Provenance: each value below was estimated by a machine-learned model emulating the named method, and none was calculated or measured. Some random noise has been added.

This section concerns the vacancy-dopant cluster Bi4V in germanium with interstitial Ti attached, whose interstitial trapping energy (energy before capture minus energy after, neutral charge states throughout) in ML-estimated HSE06 is 0.9 eV.
Modelling Ge (Fd-3m) containing an extra Ag atom between lattice sites attached to the vacancy-dopant cluster AsV with ML-estimated HSE06, one finds that the interstitial binding energy (relative to the existing neutral cluster and a distant neutral interstitial, positive if bound) is about 3.4 eV.
At the ML-estimated HSE06 level, the capture energy (drop in energy on adding one neutral interstitial to the neutral cluster) for interstitial vanadium trapped by a vacancy whose nearest neighbours include three Ga in Ge is 2.35 eV.
The neutral-pair binding energy that ML-estimated HSE06 assigns to the W_i defect adjacent to Mg on the Si sublattice in SiGe (F-43m) is 1.5 eV.
Question: For one Ru atom in place of a host Ge atom paired with the N interstitial at nearest-neighbour distance in SiGe (F-43m), what is the complex binding energy (sum of the two neutral formation energies minus that of the neutral pair) in ML-estimated HSE06? Answer: 1.2 eV.
Next is interstitial H adjacent to La on the Si sublattice in SiGe (F-43m) (remark: all defects neutral), where ML-estimated HSE06 puts the defect-defect binding energy at 2.24 eV.
The defect binding energy (pair and separate parts all uncharged, positive means bound) that ML-estimated HSE06 assigns to an interstitial W atom with the N-on-Ge substitution as its nearest neighbour in SiGe (F-43m) is about 2.8 eV.
For the nearest-neighbour pair of one Mn atom in an interstitial position and one Sn atom in place of a host Ge atom in SiGe, ordered as zinc blende (the real alloy is random), the ML-estimated HSE06 pair binding strength (energy by which the neutral pair lies below its separate neutral constituents) is about 0.78 eV.
With ML-estimated HSE06, the total neutral-cluster binding energy for the Sn2BiV cluster in germanium is 2.7 eV.
Checked the ML-estimated HSE06 defect-pair binding energy (all species neutral, positive for attraction) for Cu at a site normally held by Si and the H_i defect in adjacent positions in the silicon lattice and got 1.7 eV.
Our ML-estimated HSE06 estimate of the neutral-pair binding energy (positive when the pair is more stable than its separate neutral parts) for a single Ru atom replacing Ge and substitutional Sr on the Ge site on neighbouring sites in SiGe, ordered as zinc blende (the real alloy is random) is 1.1 eV.
Going by ML-estimated HSE06, the interstitial detachment energy (cost of moving the added interstitial far from the cluster, all species neutral) for Ge (Fd-3m) containing the Au_i defect attached to a single N3V defect should be 3.1 eV.
Evaluating the incremental interstitial binding energy for interstitial Mo attached to a single SbV defect in Ge (Fd-3m) (remark: all defects neutral) with ML-estimated HSE06 gives 2.41 eV.
Based on ML-estimated HSE06, the interstitial binding energy (relative to the existing neutral cluster and a distant neutral interstitial, positive if bound) for the vacancy-dopant cluster In2V in Ge (Fd-3m) after capturing an interstitial Nb atom is estimated at 2.3 eV.
In ML-estimated HSE06, the incremental interstitial binding energy associated with the vacancy-centred Se3V cluster in Si with an interstitial Ni atom attached (remark: all defects neutral) is 1.71 eV.
The ML-estimated HSE06 overall binding energy for a vacancy with one As and three In on neighbouring lattice sites in Ge (Fd-3m) (remark: all defects neutral) is about 4.7 eV.
For a substitutional Al atom and an interstitial Ti atom in adjacent positions in the germanium lattice, ML-estimated HSE06 gives the pair binding energy (energy of the isolated neutral defects minus that of the neutral pair) as 1.43 eV.
If ML-estimated HSE06 is used for germanium with a substitutional Te atom sitting right next to Fe on the Ge sublattice, the resulting binding energy (separated minus paired, all defects neutral) is 1.84 eV.
